ML-r2SCAN gives a (01-12) slab of BaGdMg3GaO7 [No. 148] a height of occupied surface states above the valence-band maximum (VBM) of 0.477 eV. ML-r²SCAN+rVV10 gives a (100) slab of Sr2YGaS5 [No. 62] a height of occupied surface states above the valence-band maximum (VBM) of 0.487 eV. ML-r2SCAN gives a (10-11) slab of Na2GeTeO6 [No. 163] a height of occupied surface states above the valence-band maximum (VBM) of 0.72 eV. ML-r2SCAN gives a (111) slab of TlScO3 [No. 73] a height of occupied surface states above the valence-band maximum (VBM) of 0.270 eV. ML-r²SCAN+U gives a (001) slab of Ca14Al8CrO31 [No. 6] a height of occupied surface states above the valence-band maximum (VBM) of 0.320 eV. ML-r²SCAN+U gives the (010) surface of Bi2CuO4 [P-1] a height of occupied surface states above the valence-band maximum (VBM) of 0.184 eV. ML-r2SCAN predicts that a (010) slab of BaTiN2 [No. 59] has a height of occupied surface states above the valence-band maximum (VBM) of 0.120 eV. ML-r2SCAN predicts that a (110) slab of InO [No. 58] has a height of occupied surface states above the valence-band maximum (VBM) of 0.127 eV. ML-r2SCAN predicts that a (101) slab of TiSi2O6 [No. 15] has a height of occupied surface states above the valence-band maximum (VBM) of 0.402 eV. ML-r²SCAN+rVV10 gives a (210) slab of laurionite-type Sr(OH)I a height of occupied surface states above the valence-band maximum (VBM) of 0.495 eV. ML-r²SCAN+U gives a (011) slab of TaVF6 [No. 2] a height of occupied surface states above the valence-band maximum (VBM) of 0.190 eV. ML-r²SCAN+U gives a (001) slab of Ba3Mn2SnF12 [No. 141] a height of occupied surface states above the valence-band maximum (VBM) of 0.211 eV. ML-r2SCAN predicts that a (110) slab of C12H18O4 [No. 9] has a height of occupied surface states above the valence-band maximum (VBM) of 0.240 eV. ML-r2SCAN gives the (111) surface of SrV2Cd2RuO10 [Amm2] a height of occupied surface states above the valence-band maximum (VBM) of 0.167 eV. ML-r2SCAN predicts that a (101) slab of BVO4 [No. 141] has a height of occupied surface states above the valence-band maximum (VBM) of 0.221 eV. ML-r2SCAN predicts that the (001) surface of Cs3Na9(BO3)4 [P21/m] has a height of occupied surface states above the valence-band maximum (VBM) of 0.174 eV. ML-r²SCAN+rVV10 predicts that a (110) slab of BaMg3S4 [No. 123] has a height of occupied surface states above the valence-band maximum (VBM) of 0.170 eV. ML-r2SCAN gives a (001) slab of CsOH [No. 14] a height of occupied surface states above the valence-band maximum (VBM) of 0.161 eV. ML-r2SCAN predicts that the (110) surface of Rb2ScF5 [C2/m] has a height of occupied surface states above the valence-band maximum (VBM) of 0.267 eV. ML-r2SCAN gives a (01-12) slab of ordered GeTe0.5Se0.5 [No. 160] a height of occupied surface states above the valence-band maximum (VBM) of 0.159 eV. ML-r²SCAN+U gives a (20-1) slab of Sr2Mn3O8 [No. 12] a height of occupied surface states above the valence-band maximum (VBM) of 0.419 eV. ML-r²SCAN+rVV10 gives a (010) slab of C9H13N3O [No. 2] a height of occupied surface states above the valence-band maximum (VBM) of 0.168 eV. ML-r2SCAN predicts that a (110) slab of InGeSbO6 [No. 102] has a height of occupied surface states above the valence-band maximum (VBM) of 0.69 eV. ML-r²SCAN+rVV10 gives a (111) slab of B2 NaF a height of occupied surface states above the valence-band maximum (VBM) of 0.217 eV.